Approximate values: calculated results with some random noise added.

Applied to the Zr3Ta/SiO2 interface (remark: a learned potential made the glass), approximate r²SCAN gives the rigid work of separation as 2.9 J/m².
For a system consisting of the NiSi2(111)/SnSe monolayer junction (remark: the sheet didn't stay whole), the approximate r2SCAN+rVV10 unrelaxed W_sep is 1.02 J/m².
The entry for Sb3Be on amorphous ZrO2 (remark: a learned potential made the glass) records the approximate r²SCAN rigid work of separation as 1.88 J/m².
Method: approximate r²SCAN; property: rigid work of separation; structure: the Zn/HfO2 interface (remark: a learned potential made the glass); value: about 0.72 J/m².
The unrelaxed W_sep obtained with approximate r2SCAN+rVV10 for monolayer WSSe (S side down) on NiSi2(111) is 0.75 J/m².
Our approximate r²SCAN estimate of the rigid work of separation for the crystalline Mo/Al2O3 interface, interfacial oxygen 2 nm⁻² (remark: a learned potential made the glass) is 1.8 J/m².
For the Mo(100)/Sb2Te3 monolayer junction (remark: the sheet didn't stay whole), the unrelaxed W_sep at the approximate r2SCAN+rVV10 level of theory is about 4.1 J/m².
For a system consisting of the Nb(110)/WSe2 monolayer junction, the approximate r2SCAN+rVV10 unrelaxed W_sep is about 1.4 J/m².
For the largely disordered NbTl/ZrO2 interface, interfacial oxygen 4.5 nm⁻² (remark: a learned potential made the glass), approximate r²SCAN gives the rigid work of separation as about 3.0 J/m².
For crystalline Nb3Mo on amorphous Al2O3 (remark: a learned potential made the glass), the approximate r²SCAN rigid work of separation is about 2.94 J/m².
We report the approximate r2SCAN+rVV10 unrelaxed W_sep for the NiSi2(111)/ZrS3 monolayer junction as about 0.3 J/m².
